Estimates for ideal, clean interfaces

estimated r2SCAN+rVV10 gives LaPb3(111) on hexagonal molybdenum ditelluride (0001) (remark: this method failed a lab check: work of separation) a work of separation of 0.52 J/m². estimated r2SCAN+rVV10 gives strontium telluride (100) on boron arsenide (100) a work of separation of 0.72 J/m².